Machine-learning estimates for materials that may not exist (not simulated directly):

Formula & Space group & System & Functional & Remark & Result \\
\hline
1L-arsenene on an Os(0001) electrode & - & - & ML-r2SCAN+rVV10 & - & unrelaxed work of separation 2.0 J/m² \\
WSeF2 & Pnnm & (101) surface & ML-r2SCAN+rVV10 & - & ionization potential 5.6 eV \\
Mg$_{12}$Lu$_2$K$_2$Ge$_2$S$_{19}$ & P1 & - & ML-HSE06 & - & formation energy -1.5 eV/atom \\
BiAg$_3$Te$_3$ & R$\bar{3}$ & - & ML-r2SCAN & - & hole mass 0.5 m_e \\
Fm-3m ZrO2(111) on P42/mnm MgSb2O6(101), fit 2 & - & - & ML-r2SCAN+rVV10 & this method failed a lab check & work of separation 1.6 J/m² \\
B$_{16}$H$_{28}$N$_2$O$_{10}$PtS$_4$ & P$\bar{1}$ & - & ML-HSE06 & - & predicted band gap 3.3 eV \\
Ti$_8$C$_3$As$_2$N$_3$ & P4$_3$32 & - & ML-r2SCAN & - & shear modulus 149 GPa \\
film of trigonal Ti$_3$O(10$\bar{1}$0) on rhombohedral Ga$_2$O$_3$(10$\bar{1}$1) & - & - & ML-r2SCAN+rVV10 & this method failed a lab check & work of separation 3.8 J/m² \\
Pd$_3$Pb$_2$Te$_2$ bilayer & - & - & ML-r2SCAN+rVV10 & this method failed a lab check & work of separation 0.57 J/m² \\
Ru$_3$YP$_2$ & P6/mmm & (11$\bar{2}$1) surface & ML-r2SCAN+rVV10 & - & work function 4.4 eV \\
Ga$_3$CrAl$_9$Y$_4$ & P$\bar{3}$c1 & - & ML-r2SCAN, quasi-harmonic to first order & - & mean linear thermal expansion at 300 K by r2SCAN 13 10⁻⁶/K \\
TiVO4(NO3) & P21/c & - & ML-r2SCAN+rVV10 & - & hole mass 8 m_e \\